Output of a DFT surrogate (not calculations).

Q: What does an ML model of the study of a defect (r2SCAN+rVV10, against HSE06's band edges) give for the H interstitial in Cs18Br19 (cesium bromide) [P-1] (remark: further charges may be stable)?
A: The defect formation energy E_f (E_F at midgap, most favorable chemical potentials) is 1.25 eV.

Task: estimate the ML model of the study of a defect (r2SCAN, against HSE06's band edges) result for the Ru interstitial in double perovskite Sr2CaWO6 [P21/c] (remark: further charges may be stable).
Answer: defect formation energy E_f (E_F at midgap, most favorable chemical potentials) 3.40 eV